Surrogate-model predictions

| Crystal | Method | Remark | Result |
|---|---|---|---|
| Na(110) on MoSi2(101) (molybdenum disilicide structure) | ML-estimated r²SCAN+rVV10 | this method has passed no lab check, and failed one on pairs that react | ideal work of separation (W_sep) 1.5 J m⁻² |
| Ru(0001) with an YPt2(111) overlayer | ML-estimated r²SCAN+rVV10 | - | separation work 4.13 J m⁻² |
| Na2S(111) with a Mo2GaC(0001) overlayer | ML-estimated r²SCAN+rVV10 | this method failed a lab check: work of separation | separation work 0.96 J m⁻² |
| ZrS3(001) with an orthorhombic BiVO4(010) overlayer | ML-estimated r²SCAN+rVV10 | - | separation work 0.24 J m⁻² |
| Immm V3B4(001) on I-42d CuGaS2(110) | ML-estimated r²SCAN+rVV10 | this method failed a lab check: work of separation | separation work 2.51 J m⁻² |
| R-3m RbLuSe2(10-14) on Fm-3m ZrO2(111) | ML-estimated r²SCAN+rVV10 | - | separation work 0.71 J m⁻² |
| Rh(110) with a Ta2C(01-11) overlayer | ML-estimated r²SCAN+rVV10 | - | separation work 4.66 J m⁻² |
| Pm-3m RuAl(100) on P3121 BeF2(10-11) | ML-estimated r²SCAN+rVV10 | this method failed a lab check: work of separation | separation work 0.9 J m⁻² |
| I4/mcm Fe2B(101) on R-3m MgCN2(01-12) | ML-estimated r²SCAN+rVV10 | this method failed a lab check: work of separation | separation work 0.91 J m⁻² |
| P6/mmm SrPd5(11-21) on Pnma BaI2(001) | ML-estimated r²SCAN+rVV10 | this method failed a lab check: work of separation | separation work 0.93 J m⁻² |
| ZrSiO4(100) with a ZrTe(11-20) overlayer | ML-estimated r²SCAN+rVV10 | this method failed a lab check: work of separation | separation work 0.65 J m⁻² |
| Zn2PN3(100) with a Cu(100) overlayer | ML-estimated r²SCAN+rVV10 | this method failed a lab check: work of separation | separation work 1.63 J m⁻² |
| Cr(100) with a CuSe2(101) overlayer | ML-estimated r²SCAN+rVV10 | - | separation work 3.28 J m⁻² |
| hexagonal La(0001) with a Re(0001) overlayer | ML-estimated r²SCAN+rVV10 | - | separation work 3.3 J m⁻² |
| IrAs3(100) with a NdOBr(001) overlayer | ML-estimated r²SCAN+rVV10 | - | separation work 0.29 J m⁻² |
| LaPb3(110) with a Mo3Ga(110) overlayer | ML-estimated r²SCAN+rVV10 | - | separation work 3.05 J m⁻² |
| Cmcm ZrSi(010) on P-6m2 TaN(11-20) | ML-estimated r²SCAN+rVV10 | - | separation work 3.17 J m⁻² |
| P41212 TeO2(101) on R-3c Fe2O3(0001) | ML-estimated r²SCAN+rVV10 | - | separation work 1.21 J m⁻² |
| Ca2SnO4(101) with an YB2(11-20) overlayer | ML-estimated r²SCAN+rVV10 | this method failed a lab check: work of separation | separation work 1.78 J m⁻² |
| Fm-3m PaAs(100) on P21/c ZrO2(111) | ML-estimated r²SCAN+rVV10 | this method failed a lab check: work of separation | separation work 1.52 J m⁻² |
| Ba3In2O6(001) with a Mo3Al2C(100) overlayer | ML-estimated r²SCAN+rVV10 | this method failed a lab check: work of separation | separation work 1.46 J m⁻² |
| IrO2(101) with a Zr3Si(100) overlayer | ML-estimated r²SCAN+rVV10 | - | separation work 5.6 J m⁻² |
| MgV2O6(001) with a MgAl2Se4(0001) overlayer | ML-estimated r²SCAN+rVV10 | - | separation work 0.2 J m⁻² |
| V8N(100) with a Sb(0001) overlayer | ML-estimated r²SCAN+rVV10 | - | separation work 2.21 J m⁻² |